Neural-network predictions for known or invented materials.

Rb3 Sb1 [P6₃/mmc, hexagonal], Sb-site O, in the growth that favours it most | ML-r2SCAN+rVV10 with HSE06 band edges (remark: further charges may be stable) | defect formation energy ΔHD,q (q = -1, EF = EV): 2.37 eV